formula	space group	case	theory	result
N4Nb2Ni	P-1	(-221) face	ML-r2SCAN	work function Φ 4.92 eV
wurtzstannite CZTS	-	-	ML-r2SCAN	average lattice thermal conductivity κL at room temperature without isotope scattering (Boltzmann transport equation, r2SCAN) 9.2 W/(m K)